Surrogate-model predictions

| Compound | Space group | System | Theory | Migration barrier [eV] |
|---|---|---|---|---|
| zirconium nitride (ZrN) | Fm-3m, No. 225 | diffusion of the In_Zr-V_Zr complex, rock-salt | ML-estimated r2SCAN | 3.95 |
| silicon carbide (SiC) | P63mc, No. 186 | diffusion of the Ti_Si-V_Si complex, 4H, doubly positive | surrogate HSE06 | 6 |
| hafnium oxide (HfO2) | P21/c, No. 14 | diffusion of interstitial B, monoclinic, singly negative | estimated r2SCAN | 1.81 |
| titanium dioxide (TiO2) | I41/amd, No. 141 | diffusion of interstitial Br, anatase, triply positive | ML-HSE06 | 1.32 |
| gallium phosphide (GaP) | F-43m, No. 216 | diffusion of interstitial Br, zinc-blende, singly negative | ML-HSE06 | 0.94 |
| gallium nitride (GaN) | P63mc, No. 186 | diffusion of interstitial Fe, wurtzite, triply positive | ML-estimated HSE06 | 1.59 |
| zinc sulfide (ZnS) | F-43m, No. 216 | diffusion of interstitial vanadium, zinc-blende, doubly positive | surrogate r2SCAN | 1.18 |
| silicon nitride (Si3N4) | P63/m, No. 176 | diffusion of interstitial Cr, β-phase, net charge 0 | ML-predicted r2SCAN | 0.31 |
| YAG (Y3Al5O12) | Ia-3d, No. 230 | diffusion of interstitial Cu, garnet, net charge 0 | ML-estimated HSE06 | 0.34 |
| cobalt disilicide (CoSi2) | Fm-3m, No. 225 | diffusion of the Ca_Co-V_Co complex, fluorite-type | estimated r2SCAN | 2.79 |
| ZnSe | F-43m | Fe migration by the interstitial mechanism, zinc-blende, charge +1 | estimated r2SCAN | 0.38 |
| cadmium telluride (CdTe) | F-43m, No. 216 | diffusion of the Sn_Cd-V_Cd complex, zinc-blende, net charge 0 | surrogate HSE06 | 1.47 |
| LiTaO3 | R3c | Pd migration by the interstitial mechanism, rhombohedral, charge +2 | estimated HSE06 | 1.87 |
| boron arsenide (BAs) | F-43m, No. 216 | diffusion of the Mo_B-V_B complex, zinc-blende, singly negative | estimated r2SCAN | 3.63 |
| GaAs | F-43m | P migration by the vacancy mechanism, zinc-blende, on Ga's site, paired with a vacancy of Ga, charge -1 | ML-predicted HSE06 | 2.78 |
| germanium dioxide (GeO2) | P42/mnm, No. 136 | diffusion of the C_O-V_O complex, rutile, doubly positive | ML-estimated r2SCAN | 2.3 |
| alumina (Al2O3) | R-3c, No. 167 | diffusion of interstitial Te, corundum, net charge +4 | ML-estimated HSE06 | 3.54 |
| YOF | R-3m | Ti migration by the interstitial mechanism, rhombohedral, charge +4 | surrogate r2SCAN | 2.19 |
| Ag | #225 | vacancy-assisted diffusion of substitutional N on Ag sites, fcc | ML-estimated r2SCAN | 0.68 |
| zinc telluride (ZnTe) | F-43m, No. 216 | diffusion of interstitial W, zinc-blende, doubly positive | ML-predicted HSE06 | 1.3 |
| gallium antimonide (GaSb) | F-43m, No. 216 | diffusion of interstitial F, zinc-blende, singly positive | estimated r2SCAN | 0.93 |
| yttrium oxide (Y2O3) | Ia-3, No. 206 | diffusion of interstitial Cu, bixbyite, doubly positive | ML-predicted r2SCAN | 1.07 |
| lanthanum aluminate (LaAlO3) | R-3c, No. 167 | diffusion of interstitial Mn, rhombohedral, net charge 0 | ML-r2SCAN | 1.24 |
| gallium oxide (Ga2O3) | C2/m, No. 12 | diffusion of the C_O-V_O complex, β-phase, doubly positive | ML-estimated r2SCAN | 2.35 |